Machine-learning estimates, not calculations

compound & symmetry & system & theory & remark & result \\
\hline
monoclinic ZrO$_2$ & - & Be interstitial paired with Zr-site Sc & estimated DFT-HSE06 & shallow levels aren't counted & (+/−) level relative to the valence band maximum 4.55 eV \\
bixbyite In$_2$O$_3$ & - & Co interstitial paired with In-site Sc & ML-DFT-HSE06 & shallow levels aren't counted & (2+/+) level relative to the valence band maximum 2.01 eV \\
HfZrO4 & Pc & B on Hf's site next to W on Zr's site, an ordered alloy & ML-DFT-HSE06 & shallow levels aren't counted & (2+/+) level relative to the valence band maximum 0.74 eV \\
cubic Y$_2$O$_3$ & Ia-3 & Y-site Ta paired with Y-site Na & ML-DFT-HSE06 & shallow levels aren't counted & (2+/+) level relative to the valence band maximum 0.52 eV \\
beta-Si$_3$N$_4$ & - & Si vacancy paired with Si-site Zn & ML-DFT-HSE06 & shallow levels aren't counted & (5−/6−) level relative to the valence band maximum 4.15 eV \\
molybdenite (MoS$_2$) & P6$_3$/mmc & S-site Se paired with Mo-site P & ML-estimated DFT-HSE06 & shallow levels aren't counted & (0/−) level relative to the valence band maximum 0.23 eV \\
α-Al2O3 & R-3c & La on Al's site next to S on O's site & ML-DFT-HSE06 & shallow levels aren't counted & (2+/+) level relative to the valence band maximum 2.1 eV \\
HfO2 & Pca21 & Zr on Hf's site next to interstitial Cu & surrogate DFT-HSE06 & shallow levels aren't counted & (2+/+) level relative to the valence band maximum 2.28 eV \\
low quartz (SiO$_2$) & - & K interstitial paired with O-site F & ML-estimated DFT-HSE06 & shallow levels aren't counted & (2+/0) level relative to the valence band maximum 3.86 eV \\
4H-SiC & - & Si-site Ge paired with C-site Ag & ML-DFT-HSE06 & shallow levels aren't counted & (2+/+) level relative to the valence band maximum 0.39 eV \\
zincblende InP & - & In-site Si paired with In-site Nb & estimated DFT-HSE06 & shallow levels aren't counted & (2+/+) level relative to the valence band maximum 0.73 eV \\
zincblende GaAs & F-43m & Fe interstitial paired with Ga-site Ta & ML-DFT-HSE06 & shallow levels aren't counted & (2+/+) level relative to the valence band maximum 0.58 eV \\